Approximate values from a learned model for real and hypothetical materials.

BaAl$_{2}$SiS$_{6}$ [P1] by ML-r2SCAN+rVV10 (remark: without LO-TO splitting) => highest optical phonon frequency at Γ 562 cm⁻¹
In0.3125Al0.6875P/GaAs0.625Sb0.375 on Ge(001) by ML-HSE06 + SOC (remark: this method failed a lab check) => valence band offset (first layer relative to the second layer) -1.32 eV
Zn impurity in Mo at T = 600 K by ML-r²SCAN => ΔG$_{seg}$ (bulk → GB) -0.55 eV
lanthanum borate (100)/BiGaO$_{3}$(001) by ML-r2SCAN+rVV10 with HSE06 band edges => valence band offset (film relative to the substrate) -0.90 eV
K3BGeSi3 [Pmn21] by ML-r²SCAN => bulk elastic modulus 27.3 GPa
C10H18AgN3O6 [P-1], (0 0 1) slab, from the bulk band edges by ML-r²SCAN => ionization energy 5.39 eV
Te-Sb-Ge glass (20 at.% Sb and 18 at.% Ge, balance Te) by ML-r2SCAN+D3 (remark: a learned potential made the glass) => formation energy 0.02 eV per atom
largely disordered Sr$_{3}$Ir electrode on a-Al$_{2}$O$_{3}$ by ML-r²SCAN (remark: a learned potential made the glass; this method failed a lab check) => eWF 3.15 eV
Si-Ti-Sr-O glass (cation ratio Si:Ti:Sr = 80:14:6) by an ML model of a learned potential => dens. 2.42 g cm⁻³
amorphous Hf62Zr32Sn6 oxynitride with 33% N by ML-r²SCAN (remark: a learned potential made the glass) => static dielectric constant ε$_{0}$ 24.6
NbRuW17Se35 [P3m1] by ML-HSE => estimated energy band gap 0.39 eV
As-Se-Te-Si glass (28 at.% Se, 19 at.% Te and 7 at.% Si, balance As) by ML-HSE (remark: a learned potential made the glass) => estimated E$_{g}$ (without band tails) 1.83 eV